Learned estimates of DFT results for materials that may not exist:

We ran ML-r2SCAN meta-GGA on CuMnPd6 (#38) and found that its plasma frequency is 4.47 eV.
We ran ML-r2SCAN meta-GGA on AsBFe6Mn6P2 (#5) and found that its estimated band gap is 0.00 eV.
When glassy Ga0.12Te0.06Se0.46S0.36 is calculated with an ML model of a learned potential, the density is 3.69 g/cm³.
When a dilute Al impurity in Co (#141) is calculated with ML-r2SCAN meta-GGA, the heat of solution from its element is -0.86 eV.
When substitutional iron on the indium site in Bi3InO6 (#148) (in the growth regime where the defect forms most readily) is calculated with ML-r²SCAN with HSE06 band edges (remark: further charges may be stable), the formation energy with Fermi level in mid gap is 0.01 eV.
When C5H5ClN2 (#70) is calculated with ML-r²SCAN+rVV10, the mean electron effective mass is 3.9 electron masses.
We ran ML-r2SCAN meta-GGA on a (010)-oriented surface of Ba2Co2Ga (#71) and found that its work function is 2.22 eV.
When CaO6RaTi2 (#38) is calculated with ML-HSE06 hybrid DFT, the static dielectric constant is 28.8.
When AgBaCMn (#191) is calculated with ML-r2SCAN meta-GGA, the bulk modulus is 56 GPa.
We ran ML-r²SCAN+rVV10 on Mo4PbSe10Si2 (#2) and found that its shear modulus is 24.9 GPa.
When Be12Nb8Sn2Te (#29) is calculated with ML-r²SCAN+rVV10, the estimated band gap is 0.00 eV.
We ran ML-r2SCAN meta-GGA on F6PbRu (#148) and found that its static dielectric constant is 12.1.
We ran ML-r²SCAN+rVV10 on a film of trigonal CaMg2Sb2 (0001) on Os3B4 (001) (Immm) (remark: this method failed a lab check) and found that its work of separation is 2.25 J/m².
We ran ML-HSE06 hybrid DFT on substitutional europium on the yttrium site in C3O9Y2 (#199) (remark: further charges may be stable) and found that its transition level above valence band (0/-1) is 4.06 eV.
We ran ML-G0W0 with spin-orbit coupling on Ca7LaS18VZn7 (#31) and found that its estimated band gap is 2.20 eV.
We ran ML-r2SCAN meta-GGA on an amorphous SiO2/HfO2 stack with an oxide layer whose cations are 75% dysprosium and 25% ytterbium (remark: a learned potential made the glass; this method failed a lab check; the HfO2 is largely crystalline) and found that its threshold shift is -0.368 V.
We ran ML-r2SCAN meta-GGA on Bi2PbPd10Sn (#71) and found that its formation energy is -0.29 eV per atom.
We ran ML-r²SCAN+U on CoCu3O8ScSi (#1) and found that its mean electron effective mass is 9.2 electron masses.
When a (11-20)-oriented surface of In3S4 (#156) is calculated with an ML model of the study of adsorption in HSE06 (starting from r²SCAN's structures), the adsorption energy of H by HSE06 is 0.00 eV.
When a film of cubic VN (100) on orthorhombic CaZrO3 (010) is calculated with ML-r²SCAN+rVV10 (remark: this method failed a lab check), the work of separation is 2.27 J/m².
We ran ML-r²SCAN+rVV10 with HSE06 band edges on R-3m Pt2Te3(0001) on C2/m Sc2Si2O7(110) (remark: this method failed a lab check) and found that its electron barrier is 2.62 eV.
We ran an ML model of an optimally tuned hybrid with spin-orbit coupling on RbReO4 (P21/c) and found that its estimated band gap is 7.71 eV.
When a (001)-oriented surface of BaO4Se (#64) (from the bulk band edges) is calculated with ML-HSE06 hybrid DFT, the ionization potential is 8.25 eV.
When C17H18OS2 (#45) is calculated with ML-r2SCAN meta-GGA, the mean lattice thermal conductivity with one isotope of each element at 300 K by the Boltzmann equation in r2SCAN is 1.44 W/(m K).